Estimates for ideal, clean interfaces

crystal	functional	remark	result
Pbcn FeAl3Si2(110) on R-3c TeO3(0001)	ML-predicted r2SCAN+rVV10	this method failed a lab check: work of separation	work of separation (WoS) 5.51 J/m²
LiTaO3(11-20) covered by MoSi2(101)	ML-predicted r2SCAN+rVV10	this method failed a lab check: work of separation	work of separation (WoS) 1.42 J/m²
BeO(11-20) covered by Al(111)	ML-predicted r2SCAN+rVV10	this method failed a lab check: work of separation	work of separation (WoS) 0.44 J/m²
Li(110)/MoB(110) stack	ML-predicted r2SCAN+rVV10	this method has passed no lab check, and failed one on pairs that react	interfacial cleavage energy 2.44 J/m²
Ti3AlN(110) covered by PdCu3(110)	ML-predicted r2SCAN+rVV10	-	work of separation (WoS) 4.16 J/m²
P-6m2 LiPd(0001) on I4/mcm CsN3(110)	ML-predicted r2SCAN+rVV10	this method failed a lab check: work of separation	work of separation (WoS) 0.27 J/m²
P63/mmc Ru(10-11) on Pbcn Mo2C(010)	ML-predicted r2SCAN+rVV10	-	work of separation (WoS) 5.12 J/m²
P63mc ZnO(11-20) on Pnna SnWO4(010)	ML-predicted r2SCAN+rVV10	-	work of separation (WoS) 0.81 J/m²